Within ML-r²SCAN+U, NaLi3Fe(C2O4)3 [C2/c] is found to have a Poisson's ratio ν of 0.329.

La2AuIr3Si4 [P-4m2, #115] was studied in ML-r2SCAN, where its Poisson's ratio ν equals 0.357.

Li3YSb2 [P-3m1, #164] was studied in ML-r2SCAN, where its Poisson's ratio ν equals 0.185.

SiAsSe3 [R-3] was studied in ML-r²SCAN+rVV10, where its Poisson's ratio ν equals 0.275.